## ZnP₂Se₆ (C2/c, monoclinic), at a temperature of 300 K
ML-r2SCAN results
isotopically pure lattice thermal conductivity: 1.26 W/m-K

## Be₂Nd₂GeO₇ (P4₁, tetragonal), at a temperature of 300 K
ML-r2SCAN results
isotopically pure lattice thermal conductivity: 5.7 W/m-K

## Mo₂Si₃As₃S₄ (P6̄, hexagonal), temperature: 300
ML-r2SCAN+D4 results
isotropic average of the lattice thermal conductivity tensor at 300 K without isotopic disorder (phonon Boltzmann equation, r2SCAN meta-GGA): 58 W/m-K

## ordered Ba₀.₅Ca₀.₅CeSbAs (P1̄, triclinic), at a temperature of 300 K
ML-r2SCAN+rVV10 results
isotopically pure lattice thermal conductivity: 3.6 W/m-K

## CrLi₄O₅ (C2/c, monoclinic), at a temperature of 300 K
ML-r2SCAN results
isotopically pure lattice thermal conductivity: 3.5 W/m-K

## UCa₄N₄ (Pmna, orthorhombic), at a temperature of 300 K
ML-r2SCAN results
isotopically pure lattice thermal conductivity: 4.8 W/m-K

## ZnSrBr₄ (I4₁/a, tetragonal), at a temperature of 300 K
ML-r2SCAN+rVV10 results
isotopically pure lattice thermal conductivity: 0.89 W/m-K

## ordered Bi₂Te₂.₅S₀.₅ (Cm, monoclinic)
ML-r2SCAN+rVV10 results
isotropic average of the lattice thermal conductivity tensor at 300 K without isotopic disorder (phonon Boltzmann equation, r2SCAN meta-GGA): 1.16 W/m-K

## Hg2InAlSe2S2 (C2)
ML-r2SCAN results
isotropic average of the lattice thermal conductivity tensor at 300 K without isotopic disorder (phonon Boltzmann equation, r2SCAN meta-GGA): 0.61 W/m-K

## SrTa₂SiRu₂O₁₁ (C2/c, monoclinic), at a temperature of 300 K
ML-r2SCAN results
isotopically pure lattice thermal conductivity: 4.2 W/m-K

## Zn₂MgAs₂ (P3̄m1, trigonal), temperature: 300
ML-r2SCAN results
isotropic average of the lattice thermal conductivity tensor at 300 K without isotopic disorder (phonon Boltzmann equation, r2SCAN meta-GGA): 2.34 W/m-K

## ZnBa₂As₂ (Ibam, orthorhombic), temperature: 300
ML-r2SCAN+rVV10 results
isotropic average of the lattice thermal conductivity tensor at 300 K without isotopic disorder (phonon Boltzmann equation, r2SCAN meta-GGA): 1.70 W/m-K

## NbNa₃Se₄ (P4̄3m, cubic), at a temperature of 300 K
ML-r2SCAN+rVV10 results
isotopically pure lattice thermal conductivity: 0.62 W/m-K

## MgSr₂Se₃ (Cmc2₁, orthorhombic), at a temperature of 300 K
ML-r2SCAN+rVV10 results
isotopically pure lattice thermal conductivity: 2.08 W/m-K

## Al₃BN₄ (Cm, monoclinic)
ML-r2SCAN results
isotropic average of the lattice thermal conductivity tensor at 300 K without isotopic disorder (phonon Boltzmann equation, r2SCAN meta-GGA): 69 W/m-K

## PaPtKSe₃ (Cmcm, orthorhombic), at a temperature of 300 K
ML-r2SCAN+rVV10 results
isotopically pure lattice thermal conductivity: 1.15 W/m-K

## Be₄B₆O₁₂Se (P6₃mc, hexagonal)
ML-r2SCAN results
isotropic average of the lattice thermal conductivity tensor at 300 K without isotopic disorder (phonon Boltzmann equation, r2SCAN meta-GGA): 26.6 W/m-K

## CrSiTeO₈ (C222₁, orthorhombic), at a temperature of 300 K
ML-r2SCAN+U results
isotopically pure lattice thermal conductivity: 3.9 W/m-K

## BaCuPO₄F (P2₁2₁2₁, orthorhombic), at a temperature of 300 K
ML-r2SCAN results
isotopically pure lattice thermal conductivity: 1.62 W/m-K

## InSr₃As₃ (Pnma, orthorhombic)
ML-r2SCAN+rVV10 results
isotropic average of the lattice thermal conductivity tensor at 300 K without isotopic disorder (phonon Boltzmann equation, r2SCAN meta-GGA): 1.62 W/m-K

## MgAgAs (Pnma), at 300 K
ML-r2SCAN results
isotopically pure lattice thermal conductivity: 0.87 W/m-K

## Ho₂CaGeO₅ (P4/mbm, tetragonal), at a temperature of 300 K
ML-r2SCAN results
isotopically pure lattice thermal conductivity: 2.51 W/m-K

## ZrCaS₃ (C2/m, monoclinic), at a temperature of 300 K
ML-r2SCAN+rVV10 results
isotopically pure lattice thermal conductivity: 3.8 W/m-K

## ordered MgTe₀.₂S₀.₈ (I4̄m2, tetragonal), at a temperature of 300 K
ML-r2SCAN+rVV10 results
isotopically pure lattice thermal conductivity: 10.9 W/m-K

## V₂NbRbO₈ (Pnma, orthorhombic), temperature: 300
ML-r2SCAN results
isotropic average of the lattice thermal conductivity tensor at 300 K without isotopic disorder (phonon Boltzmann equation, r2SCAN meta-GGA): 1.28 W/m-K

## SnCa₂Sb₂ (Cmc2₁, orthorhombic), at a temperature of 300 K
ML-r2SCAN+rVV10 results
isotopically pure lattice thermal conductivity: 1.07 W/m-K

## TeGeSe2 (P21/c), temperature: 300
ML-r2SCAN+rVV10 results
isotropic average of the lattice thermal conductivity tensor at 300 K without isotopic disorder (phonon Boltzmann equation, r2SCAN meta-GGA): 1.06 W/m-K

## Mn₂CaSr₃O₅S₂ (I4̄m2, tetragonal)
ML-r2SCAN results
isotropic average of the lattice thermal conductivity tensor at 300 K without isotopic disorder (phonon Boltzmann equation, r2SCAN meta-GGA): 3.8 W/m-K

## K₄AsBr (I4₁/amd, tetragonal), at a temperature of 300 K
ML-r2SCAN+rVV10 results
isotopically pure lattice thermal conductivity: 0.74 W/m-K

## PdAg₇NbHf₃O₁₃ (P1̄, triclinic), temperature: 300
ML-r2SCAN results
isotropic average of the lattice thermal conductivity tensor at 300 K without isotopic disorder (phonon Boltzmann equation, r2SCAN meta-GGA): 2.65 W/m-K

## ordered Ca₀.₇₅Sr₀.₂₅MgF₄ (Cm, monoclinic), at a temperature of 300 K
ML-r2SCAN results
isotopically pure lattice thermal conductivity: 2.18 W/m-K

## ordered Sn₀.₅Ge₀.₅S₀.₅Se₀.₅ (Pmn2₁, orthorhombic), temperature: 300
ML-r2SCAN+rVV10 results
isotropic average of the lattice thermal conductivity tensor at 300 K without isotopic disorder (phonon Boltzmann equation, r2SCAN meta-GGA): 2.75 W/m-K